Surrogate-model predictions

{"formula": "Pmn2_1 Cu2MgSiSe4(110)/P4_2/nmc ZrO2(101) interface", "xc": "surrogate r2SCAN+rVV10", "interfacial work of separation [J/m2]": 0.54}
{"formula": "I4/mcm W5Si3(100) on I4/mcm Ta2Si(101)", "xc": "surrogate r2SCAN+rVV10", "interfacial work of separation [J/m2]": 3.73}
{"formula": "Fm-3m Au(100)/Fd-3m YRh2(100) interface", "xc": "surrogate r2SCAN+rVV10", "interfacial work of separation [J/m2]": 3.6}
{"formula": "P4/mmm PdHg(110)/Pm-3n Nb3Sn(110) interface", "xc": "surrogate r2SCAN+rVV10", "interfacial work of separation [J/m2]": 3.22}
{"formula": "I4/m Ga2Te5(100) on R-3m Ba2PCl(0001)", "xc": "surrogate r2SCAN+rVV10", "interfacial work of separation [J/m2]": 0.43}
{"formula": "P4/mbm RbAlF4(100) on Pna21 ZnGeN2(100)", "xc": "surrogate r2SCAN+rVV10", "interfacial work of separation [J/m2]": 1}
{"formula": "Pm-3m BaZrO3(110)/C2/m SrBi2O4(100) interface", "xc": "surrogate r2SCAN+rVV10", "interfacial work of separation [J/m2]": 0.72}
{"formula": "P6/mmm FeSn(20-21) on P63/mmc Ti2AlN(0001)", "xc": "surrogate r2SCAN+rVV10", "interfacial work of separation [J/m2]": 3.61}
{"formula": "P6_3/mmc Er(0001)/Fd-3m SrPd2(111) interface", "xc": "surrogate r2SCAN+rVV10", "interfacial work of separation [J/m2]": 2.47}
{"formula": "P6_3/mmc Hf(10-10)/I4/mcm Co2B(211) interface", "xc": "surrogate r2SCAN+rVV10", "interfacial work of separation [J/m2]": 4.74}
{"formula": "Pm-3m Ni3Si(110) on P3121 AlPO4(0001)", "xc": "surrogate r2SCAN+rVV10", "remark": "this method failed a lab check: work of separation", "interfacial work of separation [J/m2]": 1.98}
{"formula": "I4_1/amd YSi2(001)/P6_3/mmc Pt2Si3(0001) interface", "xc": "surrogate r2SCAN+rVV10", "interfacial work of separation [J/m2]": 2.48}
{"formula": "Pm-3m Cu3Au(111)/I4_122 CdAs2(100) interface", "xc": "surrogate r2SCAN+rVV10", "remark": "this method failed a lab check: work of separation", "interfacial work of separation [J/m2]": 1.5}
{"formula": "Fm-3m Cu(100) on Pm-3m HoHg(111)", "xc": "surrogate r2SCAN+rVV10", "interfacial work of separation [J/m2]": 2.63}
{"formula": "P4_2/mnm SnO2(110)/Ibam Ba2ZnAs2(010) interface", "xc": "surrogate r2SCAN+rVV10", "interfacial work of separation [J/m2]": 1.3}
{"formula": "Co(0001) on RhSi(110) (FeSi structure)", "xc": "surrogate r2SCAN+rVV10", "remark": "this method has passed no lab check, and failed one on pairs that react", "interfacial work of separation [J/m2]": 3.38}
{"formula": "Fm-3m CoSi2(111)/Fm-3m Rh(100) interface", "xc": "surrogate r2SCAN+rVV10", "interfacial work of separation [J/m2]": 4.71}
{"formula": "Pm-3m SrTiO3(100)/F-43m ZnSe(110) interface", "xc": "surrogate r2SCAN+rVV10", "interfacial work of separation [J/m2]": 0.58}
{"formula": "PtSi(210) (MnP type)/Cu(001) interface", "xc": "surrogate r2SCAN+rVV10", "remark": "this method has passed no lab check, and failed one on pairs that react", "interfacial work of separation [J/m2]": 2.65}
{"formula": "Pnma Pt2Ge3(100)/I4/mmm Pt2Si(101) interface", "xc": "surrogate r2SCAN+rVV10", "interfacial work of separation [J/m2]": 2.63}
{"formula": "R-3m KPrO2(10-14)/Cc Cu2GeSe3(010) interface", "xc": "surrogate r2SCAN+rVV10", "interfacial work of separation [J/m2]": 0.85}
{"formula": "HfC(110) (rock salt type)/Ca(111) interface", "xc": "surrogate r2SCAN+rVV10", "remark": "this method has passed no lab check, and failed one on pairs that react", "interfacial work of separation [J/m2]": 2.98}
{"formula": "Pbcn W2C(010)/P2_13 RhSi(110) interface", "xc": "surrogate r2SCAN+rVV10", "interfacial work of separation [J/m2]": 3.87}
{"formula": "P6_3/mmc Ti2AlN(0001)/I-42m Zr3GeO8(001) interface", "xc": "surrogate r2SCAN+rVV10", "remark": "this method failed a lab check: work of separation", "interfacial work of separation [J/m2]": 4.17}